Machine-learning estimates, not calculations

4H-SiC in P6$_3$mc, no. 186, interstitial nitrogen neighboring a lutetium-for-carbon substitution by ML-estimated HSE → binding energy E$_b$ for (Lu$_\text{C}$-N$_\text{i}$)$^{×}$ formed from Lu$_\text{C}^{×}$ + N$_\text{i}^{×}$ (isolated defects minus complex) 1.59 eV
corundum (Al$_2$O$_3$), lithium-for-aluminum substitution neighboring a fluorine-for-oxygen substitution by ML-estimated HSE → binding energy E$_b$ for (F$_\text{O}$-Li$_\text{Al}$)$^{×}$ formed from F$_\text{O}^{•}$ + Li$_\text{Al}$′ (isolated defects minus complex) 1.18 eV
cubic InP in F$\bar{4}$3m, no. 216, interstitial manganese neighboring a carbon-for-phosphorus substitution by ML-estimated HSE → binding energy E$_b$ for (C$_\text{P}$-Mn$_\text{i}$)$^{×}$ formed from C$_\text{P}$′ + Mn$_\text{i}^{•}$ (isolated defects minus complex) 0.76 eV
2H-MoS2 in P63/mmc, I on S's site next to Se on S's site by surrogate HSE → binding energy E$_b$ for (I$_\text{S}$-Se$_\text{S}$)$^{•}$ formed from I$_\text{S}^{•}$ + Se$_\text{S}^{×}$ (isolated defects minus complex) -0.08 eV
tetragonal rutile SnO$_2$, tantalum-for-tin substitution neighboring a manganese-for-tin substitution by ML-estimated HSE → binding energy E$_b$ for (Mn$_\text{Sn}$-Ta$_\text{Sn}$)$^{•}$ formed from Mn$_\text{Sn}^{×}$ + Ta$_\text{Sn}^{•}$ (isolated defects minus complex) 0.22 eV
2H-WS$_2$ in P6$_3$/mmc, no. 194, strontium-for-tungsten substitution neighboring a beryllium-for-tungsten substitution by surrogate HSE → binding energy E$_b$ for neutral defects (isolated defects minus complex) 2.13 eV
hexagonal GeO$_2$, interstitial lithium neighboring interstitial hydrogen by surrogate HSE → binding energy E$_b$ for neutral defects (isolated defects minus complex) 2.86 eV
monoclinic ZrO$_2$, interstitial lithium neighboring an indium-for-zirconium substitution by surrogate HSE → binding energy E$_b$ for neutral defects (isolated defects minus complex) 4.94 eV